Rough figures, taken from calculations and perturbed at random

wurtzite beryllium oxide (P6_3mc), Cr hopping between interstitial positions, net charge 0, unpaired electrons: 4 by approximate r2SCAN → migration barrier (in all three dimensions) 0.97 eV
indium phosphide, diffusion of In-site La via In vacancies, triply negative by approximate r2SCAN (remark: The r2SCAN search in 216 sites also met a path whose top is at only about 1.9 eV) → migration barrier (in all three dimensions) 2.21 eV